Approximate values from a learned model for materials that may not exist (not calculations).

| Compound | Symmetry | Functional | Modulus of rigidity [GPa] |
|---|---|---|---|
| Ca3Ag2Ge | P-3m1 | ML-DFT-PBEsol | 24.9 |
| Sr2MnTe6 | Amm2 | ML-r2SCAN+rVV10 | 17.9 |
| SnNi₂CrLi₂Se₁₂ | #107 | ML-r2SCAN+rVV10 | 22.2 |
| IrPtZnGa | Pmmm | ML-DFT-r2SCAN | 83 |
| Sn₂GaSr | #63 | ML-DFT-r2SCAN | 14.0 |
| Co₂NbTa₃S₁₂ | #12 | ML-r2SCAN+rVV10 | 25.0 |
| Nd₁₇TeSn₆O₃₆ | #1 | ML-DFT-r2SCAN | 48.9 |
| Mo₂V₃AlTi₂ | #123 | ML-DFT-r2SCAN | 54 |
| RbScSnBr6 | P312 | ML-r2SCAN+rVV10 | 5.8 |
| NbSc₅N₆ | #12 | ML-DFT-r2SCAN | 178 |
| Mn₁₆TiSi₁₅O₄₈ | #1 | ML-r2SCAN+U | 45.3 |
| KSc2Ta7C9 | P-6m2 | ML-DFT-r2SCAN | 110 |
| BaSn₂PoTe₄Pb₂ | #187 | ML-r2SCAN+rVV10 | 20.1 |
| Pt₄Ni₇Ge | #8 | ML-DFT-r2SCAN | 78 |
| Co₇Ti₇Si₂Se₂₄ | #9 | ML-r2SCAN+rVV10 | 33.2 |
| Ag₅Sb₄ | #139 | ML-DFT-r2SCAN | 16.1 |
| FeCo2BeSi2 | Cmmm | ML-DFT-r2SCAN | 147 |
| ScCuIn2 | P4/mmm | ML-DFT-r2SCAN | 45.6 |
| Sc2TbMgS4 | P2/m | ML-DFT-r2SCAN | 56 |
| ZrSn₂O₆ | #136 | ML-DFT-r2SCAN | 98 |
| TiIrSb | F-43m | ML-DFT-r2SCAN | 71 |
| Hg₃Cr₆V₂₂Mn₅N₁₅ | #71 | ML-DFT-r2SCAN | 105 |
| InTc₃N | #221 | ML-DFT-r2SCAN | 118 |
| GaInV₄Zr₄C₆ | #99 | ML-DFT-r2SCAN | 112 |